crystal, symmetry, case, functional, remark, result
tetragonal zinc orthotitanate, "P4322, #95", N atom occupying an O lattice site (NO), ML-HSE06, further charges may be stable, transition level ε(0/-) measured from the VBM 1.46 eV
TaNb2Rh, Ama2, (110) surface, ML-r²SCAN, -, surface energy γ 2.86 J/m^2